# A fitted model's guesses

We ran ML-r²SCAN on Sc2UO6 [No. 71] and found that its predicted band gap is 1.8 eV.
We ran ML-r²SCAN on LaCoGa [C2/m] and found that its predicted band gap is 0.0 eV.
We ran ML-r²SCAN+rVV10 on FeIn2Se3S [No. 11] and found that its predicted band gap is 0.3 eV.
We ran ML-r²SCAN on Ca2PbCo2 [Immm] and found that its predicted band gap is 0.0 eV.